Estimates for ideal, clean interfaces

formula  theory  remark  work of separation W_sep [J m⁻²]
Tl (0001) on diamond-structured C (110)  ML-estimated r2SCAN+rVV10  this method failed its lab check  1.6